orthorhombic scandium manganese selenide Sc2MnSe4 (Pnma) by ML-r2SCAN+rVV10 → shear modulus μ 28 GPa